Machine-learning estimates for possibly hypothetical materials

With ML-DFT-r2SCAN, we obtain for TaNiB in Cmcm, orthorhombic a ρ(300 K) of 26.0 micro-ohm cm.